Surrogate-model predictions for real and hypothetical materials (not simulated directly).

Compound; Symmetry; Case; Method; Remark; Result
monoclinic KAl2GeAs; #10; -; ML-r²SCAN; -; conduction-band effective mass 0.32 m0
orthorhombic LaGaSn; #38; -; ML-r²SCAN; -; electron-phonon resistivity at 300 K 55 uOhm cm
monoclinic Ge5P2(100) slab; #15; -; ML-RPBE; -; RPBE adsorption energy of C 3.74 eV
Ca solute in Rh at 500 K; -; -; ML-r²SCAN; -; Gibbs energy of GB segregation -1.25 eV
triclinic LaSr3Ga3(Ga2)3; #2; -; ML-HSE06; -; estimated band gap 0.00 eV
Fe2RuAl3; P-3m1; -; ML-r²SCAN; -; modulus of elasticity in shear 96 GPa
orthorhombic AuPS3; #46; -; ML-r²SCAN and r²SCAN+rVV10; -; static dielectric constant κ 7.9
CaGe/diamond(110) stack; -; -; ML-r²SCAN; -; specific interfacial energy 3.94 J/m^2
monoclinic ordered In0.5Ga0.5Sb2; #8; -; ML-r²SCAN+rVV10; -; E_f -0.05 eV/atom
junction between Si0.5Ge0.5 and Si0.84375Ge0.15625 (substrate: Si0.875Ge0.125(001)); -; -; ML-HSE06 + SOC; this method failed a lab check; CBO (second layer − the first layer) -0.15 eV
monoclinic Ba4Ta4ZnO15; #4; -; ML-r²SCAN+rVV10; -; m_h 3.5 m0
monoclinic CuI2; #12; -; ML-r²SCAN+rVV10; -; compression modulus 18.2 GPa
a-Ga2Ba2O5 gate dielectric on Ge; -; -; ML-r²SCAN with hybrid band edges; "a learned potential made the glass; this method failed a lab check"; conduction band discontinuity (insulator minus the semiconductor) 1.82 eV
amorphous La59As41 oxide; -; -; an ML model of a learned potential; -; specific mass 5.31 g/cm³
monoclinic LaZnO2; #14; -; ML-r²SCAN and HSE06; -; static dielectric constant κ 20.3
CoGa3/c-BN(001) stack; -; -; ML-r²SCAN with HSE06 band edges; this method failed a lab check; n-type Schottky barrier height 3.19 eV
Fe(110) on YOF(0001) (rhombohedral oxyfluoride structure); -; -; ML-r²SCAN+rVV10 with HSE06 band edges; -; n-type Schottky barrier height 2.73 eV
cubic PbSi15F64; #215; -; ML-HSE06; -; estimated band gap 5.82 eV
SrLa2F8; I422; neutral La vacancy, La-rich; ML-r²SCAN; -; defect formation enthalpy ΔH_f 16.49 eV
rhombohedral NaAl2OsCl4O4; #160; neutral O monovacancy, O-rich; ML-r²SCAN; -; defect formation enthalpy ΔH_f 4.49 eV
film of tetragonal YSi2(001) on trigonal SrMg2Sb2(10-11); -; -; ML-r²SCAN+rVV10 with HSE06 band edges; this method failed a lab check; n-type Schottky barrier height 0.98 eV
OsB2/SiGe(001) stack; -; -; ML-r²SCAN with HSE06 band edges; this method failed a lab check; n-type Schottky barrier height 0.70 eV
trigonal ordered AcMg4.5Cd0.5Bi3Sb4; #164; absolute temperature 300 K; ML-r²SCAN+rVV10; -; κ_L (isotopically pure) 1.39 W/(m K)
GaAs/Si0.71875Ge0.28125 on GaAs0.25P0.75(110); -; -; ML-HSE06 + SOC; this method failed a lab check; VBO (first layer − the second layer) 0.18 eV